Surrogate-model predictions

We ran ML-r²SCAN+rVV10 on a film of Mo₂N(001) on CuAl₂(211) and found that its work of separation is 2.8 J m-2.

When a film of ZrAl₃(101) on TaAs(101) is calculated with ML-r²SCAN+rVV10, the work of separation is 2.9 J m-2.

When a film of SrSi₆N₈(100) on PbBrF(001) is calculated with ML-r²SCAN+rVV10, the work of separation is 0.6 J m-2.

We ran ML-r²SCAN+rVV10 on La(001) bonded to Al-ended Ta₂AlC(0001) (remark: this method has passed no lab check, and failed one on pairs that react) and found that its work of separation is 2.3 J m-2.

When a film of Bi₂Ir₂O₇(100) on TmN(100) is calculated with ML-r²SCAN+rVV10 (remark: this method failed a lab check: work of separation), the work of separation is 1.5 J m-2.

When a film of CaGeN₂(001) on BaWO₄(001) is calculated with ML-r²SCAN+rVV10, the work of separation is 1.2 J m-2.

We ran ML-r²SCAN+rVV10 on a film of FeSn(0001) on Sc₃InN(111) and found that its work of separation is 3 J m-2.

We ran ML-r²SCAN+rVV10 on P3112 V6C5(0001) on P4/mbm Ta3B2(110) and found that its work of separation is 5.8 J m-2.